ML-r2SCAN+rVV10 with HSE06 band edges predicts that P6_3/mmc NbSe2 (0001)/Fm-3m SrPo (100) (remark: this method failed a lab check) has a Schottky barrier to the conduction band of 1.95 eV.

ML-r2SCAN+rVV10 with HSE06 band edges gives Pm-3m YPt3 (110)/Fm-3m Cs2ZrCl6 (110) (remark: this method failed a lab check) a Schottky barrier to the conduction band of 0.80 eV.

ML-DFT (r2SCAN) gives Sn3Al on amorphous HfSiO4 (remark: a learned potential made the glass; this method failed a lab check) a Φm,eff of 4.24 eV.

ML-r2SCAN+rVV10 gives PdNa2SeS in Cmc2_1, #36 (T/K = 300) a kL (no isotope scattering) of 2.39 W m⁻¹ K⁻¹.

ML-DFT (r2SCAN) predicts that BeMnCaP2 in P3m1, #156 has a shear modulus of elasticity of 52 GPa.

ML-DFT (r2SCAN) predicts that the (001) surface of LaTm3Nb2Pt6 in Pm has a surface energy γ of 1.29 J m⁻².

ML-r2SCAN+D3 gives Te70Ge19Si11 glass (remark: a learned potential made the glass) an estimated band gap excluding tail states of 1.01 eV.

ML-DFT (r2SCAN) predicts that Al5Ti5SiC2 in R3, #146 has a ħω_p of 2.67 eV.

ML-hybrid DFT (HSE06) gives the (001) surface of cadmium diarsenide (CdAs2) in P4_32_12, #96 (from the bulk band edges) an ionisation energy of 4.97 eV.

ML-DFT (r2SCAN) predicts that amorphous Bi5S95 (remark: a learned potential made the glass) has a DC dielectric constant of 5.69.

ML-r2SCAN+rVV10 gives C3H13Cl2N3OSn in P-1, #2 an effective mass (holes) of 5.2 m_0.

ML-r2SCAN+rVV10 predicts that the (001) surface of GaBP2 in I-42d has a surface energy γ of 1.63 J m⁻².